Crystal & Space group & Theory & Elastic constant (C12) [GPa] \\
\hline
MnSn$_{3}$O$_{8}$ & P6$_{3}$mc & ML-r2SCAN+U & 105 \\
Zr$_{3}$Bi$_{2}$N$_{2}$ & R$\bar{3}$m & ML-r²SCAN & 66 \\
Hf$_{2}$AlSi & Amm2 & ML-r²SCAN & 119 \\
ScAlZr & F$\bar{4}$3m & ML-r²SCAN & 62 \\
Sc$_{2}$MgZrP & P4/mmm & ML-r²SCAN & 48 \\
MnGa$_{14}$Si & Cmmm & ML-r²SCAN & 47 \\
Mg$_{4}$CdTe$_{5}$ & P3m1 & ML-r2SCAN+rVV10 and r2SCAN & 34 \\
Pt$_{2}$AuGa$_{2}$ & P4/mbm & ML-r²SCAN & 153 \\